Surrogate-model predictions

* fcc Co(110) grown on CdCN2(01-12): ML-predicted r²SCAN+rVV10 (remark: this method failed a lab check: work of separation) work of separation W_sep 1.23 J/m2
* Cs(110) grown on AlB2-type YSi2(10-10): ML-predicted r²SCAN+rVV10 work of separation W_sep 0.81 J/m2
* CuAl(11-2) grown on GaSb(110): ML-predicted r²SCAN+rVV10 (remark: this method failed a lab check: work of separation) work of separation W_sep 1.38 J/m2
* Fm-3m NaCl(110) on I-42d CuInS2(110): ML-predicted r²SCAN+rVV10 work of separation W_sep 0.68 J/m2
* PdSb2(100) grown on Pa(110): ML-predicted r²SCAN+rVV10 work of separation W_sep 2.45 J/m2
* TiSi2(010) [Fddd] grown on hexagonal Co(0001): ML-predicted r²SCAN+rVV10 work of separation W_sep 3.95 J/m2
* Ce(111) on Na2O(111) (antifluorite structure): ML-predicted r²SCAN+rVV10 (remark: this method failed a lab check: a work of adhesion's change between two substrates) work of separation W_sep 0.98 J/m2
* Fm-3m MgSe(100) on I41/a BaWO4(112): ML-predicted r²SCAN+rVV10 work of separation W_sep 0.73 J/m2
* Zn(0001) grown on BaGeO3(001): ML-predicted r²SCAN+rVV10 (remark: this method failed a lab check: work of separation) work of separation W_sep 0.73 J/m2
* Ra(100) grown on Ti3SiC2(0001): ML-predicted r²SCAN+rVV10 work of separation W_sep 1.85 J/m2
* Pd4S(001) grown on 4H SiC(11-20): ML-predicted r²SCAN+rVV10 (remark: this method failed a lab check: work of separation) work of separation W_sep 3.63 J/m2
* Ga(111) grown on NaInSe2(10-14): ML-predicted r²SCAN+rVV10 (remark: this method failed a lab check: work of separation) work of separation W_sep 0.73 J/m2